Approximate values: calculated results with some random noise added.

Here the conduction offset (film less substrate) for Fm-3m CaF2(111) on R-3m Bi2Te3(0001) is given by approximate r²SCAN+rVV10 with HSE06 band edges as about 4.68 eV.
The approximate HSE06 result for the transition level below conduction band (+1/0) of C on O's site next to Hf on Si's site in alpha-quartz SiO2 (P3221) (remark: C_O–Hf_Si(+1) may not be converged; the host may rearrange around C_O–Hf_Si(+1)) is about 4.52 eV.
The short answer is that the approximate r²SCAN+rVV10 work of separation for MnF₂ (100) [P4₂/mnm] covered by PbS (110) [Fm3̄m] is about 0.28 J/m².
In the case of a niobium–carbon defect pair (Nb_Zr–C_O) in monoclinic zirconium(IV) oxide (P2₁/c, #14) (remark: C_O–Nb_Zr(+7) may not be converged; the host may rearrange around C_O–Nb_Zr(+5); C_O–Nb_Zr(+5) may not be converged), the transition level above valence band (+7/+5) from approximate r2SCAN is 1.57 eV.
The segregation energy (from the interior of In0.5Al0.5P) that approximate r2SCAN assigns to Cu as an interstitial at the interface of In0.5Al0.5P on In0.5Ga0.5P(001) (0.78×10¹⁴ per cm²) is about -0.03 eV.
